Surrogate-model predictions for real and hypothetical materials:

According to ML-r2SCAN, a neutral vacant Au site in Ga7AuBa2 (P-4m2, No. 115) (Au-rich growth conditions) has a defect formation enthalpy ΔH_f of 1.13 eV.